Estimated by a model fitted to DFT

## carborundum (F-43m), diffusion of C-site N via C vacancies, 3C, q = -1
ML-estimated HSE results
migration barrier: 3.78 eV

## zirconium oxide (P4_2/nmc), migration of the Nb interstitial, tetragonal, q = +3
estimated HSE results
migration barrier: 2.23 eV

## iridium (Fm-3m), diffusion of Ir-site W via Ir vacancies, fcc
ML-estimated r²SCAN results
migration barrier: 2.56 eV

## tin(II) oxide (P4/nmm), migration of the As interstitial, tetragonal, q = +3
surrogate r²SCAN results
migration barrier: 1.1 eV

## MgO (Fm-3m), Cl migration by the vacancy mechanism, rock-salt, on O's site, paired with a vacancy of O, charge +3
ML-estimated HSE results
migration barrier: 2.14 eV

## tin(IV) oxide (P4_2/mnm), diffusion of O-site S via O vacancies, rutile, q = 0
ML-r²SCAN results
migration barrier: 2.94 eV

## aluminium nitride (P6_3mc), migration of the C interstitial, wurtzite, q = 0
estimated HSE results
migration barrier: 2.12 eV

## zirconium(IV) silicate (I4_1/amd), diffusion of O-site C via O vacancies, zircon-type, q = +2
ML-r²SCAN results
migration barrier: 2.29 eV

## ZnS (F-43m), F migration by the interstitial mechanism, zinc-blende, charge -1
ML-predicted HSE results
migration barrier: 1.26 eV

## Si2N2O (Cmc21), Ru migration by the interstitial mechanism, orthorhombic, charge +2
estimated r²SCAN results
migration barrier: 0.82 eV

## elemental silicon (Fd-3m), migration of the Ga interstitial, diamond-cubic, q = 0
ML-r²SCAN results
migration barrier: 1.07 eV

## Al2O3 (C2/m), Li migration by the vacancy mechanism, θ-phase, on Al's site, paired with a vacancy of Al, charge -5
ML-r²SCAN results
migration barrier: 2.21 eV